None of the values below was calculated or measured; each is a machine-learned estimate of what the named method would yield. Some random noise has been added.

The E_bind (positive means attraction) for neutral defects for a Ti interstitial complexed with a Sb substitutional in Si-I, according to ML-predicted HSE, is 0.6 eV.
The ML-predicted HSE binding energy (positive if they attract) (between neutral defects) for the Li(Ge)-As(Ge) complex in α-Ge is 1.8 eV.
With ML-predicted HSE, the E_bind (neutral defects, isolated defects minus complex) for the (Nb_{i}–N_{Si}) defect complex in zinc-blende SiGe (F-43m, chemically ordered alloy) is about 2.4 eV.
Density functional theory with ML-predicted HSE puts the pairing energy (neutral defects, energy released on pairing) for a substitutional Al dopant paired with Ni in an interstitial position in α-germanium at 1.2 eV.
In ML-predicted HSE, the stepwise interstitial binding energy associated with the SeV complex in diamond cubic Si with interstitial Ag attached (remark: all defects neutral) is 4.43 eV.
